## Ta7Zn7Cr9O36 in P2_1
ML-r2SCAN+U results
shear modulus: 77 GPa

## Zr2BeNb5N7 in Amm2
ML-DFT-r2SCAN results
shear modulus: 198 GPa